Ti-site Nb in ordered inverse spinel zinc orthotitanate was studied in ML-DFT-HSE06 (remark: further charges may be stable), where its transition level ε(+/0) measured from the VBM equals 3.58 eV. Within ML-r2SCAN+rVV10 with HSE06 band edges, Fm-3m LiCl(100) on Fd-3m C(111) is found to have a ΔE_v (film relative to the substrate) of -1.40 eV. Within ML-DFT-r2SCAN, Sr2Au17 in R-3m is found to have a modulus of elasticity in shear of 20.8 GPa. V3Pt on Ge(001) was studied in ML-r2SCAN with HSE06 band edges (remark: this method failed a lab check), where its electron barrier height equals 0.58 eV. The (2 1 0) facet of rhodium sesquioxide(II) was studied in ML-DFT-r2SCAN, where its valence band maximum below the vacuum level equals 5.33 eV. Bi(0001) on MoB2(10−14) was studied in ML-r2SCAN+rVV10 (remark: this method failed a lab check), where its ideal work of separation (W_sep) equals 1.16 J/m^2. Within ML-r2SCAN+D4, Y3AlC3 in Pmma, #51 is found to have a K_0 of 89 GPa. Within ML-DFT-HSE06, Sb-site O in half-Heusler YNiSb (remark: further charges may be stable) is found to have a transition level ε(+/0) measured from the VBM of 0.08 eV. Within ML-DFT-r2SCAN, one barium and one silicon atom with their lattice sites swapped in BaSi(BO3)2 in R-3, #148 (charge: 0) is found to have an energy required to interchange two atoms on nearby lattice sites of 7.69 eV. the Zr3Mg–a-Al2O3 interface, with 4.5 O/nm² at the interface was studied in ML-DFT-r2SCAN (remark: a learned potential made the glass; this method failed a lab check), where its EWF equals 3.51 eV. Within ML-r2SCAN+rVV10 with HSE06 band edges, tetragonal PbTiO3(100) deposited on rhombohedral CuAlO2(11-20), coincidence cell 2 is found to have a ΔE_v (film relative to the substrate) of -1.13 eV. Within ML-r2SCANh, TlTiIrO5 in Pnma, #62 is found to have a high-frequency dielectric constant of 9.7. Within ML-DFT-HSE06, FrLiZnPo2 in I-4m2, #119 is found to have an estimated band gap of 1.31 eV. Mg2W3O8 in R-3m, #166 was studied in ML-DFT-HSE06, where its estimated band gap equals 2.62 eV. Within ML-r2SCAN with HSE06 band edges, W on Pt's site in PtTi2O6 in Cmmm (remark: further charges may be stable) is found to have a transition level ε(+/0) measured from the VBM of 1.82 eV. Within ML-r2SCAN+rVV10 with HSE06 band edges, B-site Si in boron thiophosphate in I222, #23 (in the growth that favours it most) (remark: further charges may be stable) is found to have a formation energy ΔE_f with the Fermi level at the center of the bandgap of 1.15 eV.